A fitted model's guesses for known or invented materials (not first-principles results).

Crystal  Symmetry  Theory  ρλ figure of merit along the worst transport axis [×10⁻¹⁶ Ω m²]
Ca2Tb3Ti4Al5  Pc  ML-r²SCAN  83
tetragonal CeRuSbO  P4/nmm  ML-r²SCAN  141